These notes report only estimates from a machine-learned model of what the named methods would give, not calculations or measurements. Some random noise has been added.

When interstitial Nb next to interstitial Zn in rutile GeO2 (P42/mnm) is treated with estimated HSE06, the binding energy (neutral defects, energy cost of separating the pair) is -0.4 eV.
Estimated E$_b$ for neutral pair from neutral constituents (energy released on pairing) for a lithium–nickel defect pair (Li$_\text{Zr}$–Ni$_\text{Si}$) in zircon (ZrSiO$_4$) (estimated HSE06): about 1.37 eV.
What does estimated HSE06 give for the association energy (isolated defects minus complex) for neutral pair from neutral constituents of the complex formed by an interstitial Mn atom and a substitutional Mo impurity at the Y site in cubic Y₂O₃? 3.4 eV.
Estimated r2SCAN+rVV10 puts the work of separation after relaxation for Ti-terminated Ti₃AlC₂ (0001) coated with TiN (001), with carbon at a dose of 1.3e15 cm^-2 at the boundary (remark: this method has passed no lab check, and failed one on pairs that react) at 1.3 J/m2.
Method: estimated r2SCAN; property: dopant segregation energy (positive if the dopant prefers the semiconductor interior to every interface site); structure: one indium atom in place of a host Si atom placed at the Co-on-SiGe (110) interface (remark: an idealized interface); value: -0.14 eV.
Estimated r2SCAN puts the work of adhesion (energy per area to part the interface into relaxed surfaces, leaving the impurity where the energy is lower) for a film of Cu (111) on α-cristobalite-structured SiO₂ (101) with carbon at a coverage of 1/3 ML at the interface (remark: not checked against measurements) at 0.1 J/m2.
Within estimated HSE06, the complex binding energy (positive = bound) for neutral defects for the vacancy–P complex (VCe–PO) in ceria (CeO₂) comes to about 6.00 eV.
This section concerns LiTaO₃ (101̄0) coated with Tl (0001), with 1.3e15 hydrogen atoms per square centimetre at the boundary (remark: this method failed a lab check: a work of adhesion's change between two substrates), whose relaxed adhesion energy (work per area to split the interface, minimized over which surface keeps the impurity) in estimated r2SCAN+rVV10 is 0.1 J/m2.
The short answer is that the estimated r2SCAN energy of segregation (dopant at the optimal interface site minus dopant in the semiconductor) for one sulfur atom in an interstitial position where HfSn meets Si (100) (remark: an idealized interface) is -2.8 eV.
Checked the estimated HSE06 binding energy (positive if they attract) (between neutral defects) for a defect pair of a tantalum substitutional on cadmium and a zinc interstitial defect (Ta$_{Cd}$–Zn$_{i}$) in zincblende CdTe and got 1.2 eV.
The value we adopt for the estimated r2SCAN+rVV10 relaxed separation work of Bi (0001) on rutile-structured SiO₂ (110) with 8.7 atoms of silicon per square nanometre where the two meet (remark: this method failed a lab check: a work of adhesion's change between two substrates) is 0.69 J/m2.
The short answer is that the estimated HSE06 binding energy of the added interstitial for a single carbon interstitial held at the dopant-decorated vacancy Sn2V in diamond cubic Si (Fd-3m, #227) (remark: all defects neutral) is about 5.1 eV.
[estimated r2SCAN] The interfacial segregation energy (energy at the preferred interface site, taking the semiconductor interior as zero) for substitutional beryllium placed at the NiSb-on-Si (100) interface (remark: an idealized interface) is -2.0 eV.
What does estimated HSE06 give for the E$_{bind}$ (isolated defects minus complex) for neutral defects of the P$_{O}$–Pt$_{N}$ center in sinoite (Si$_{2}$N$_{2}$O)? 1.1 eV.
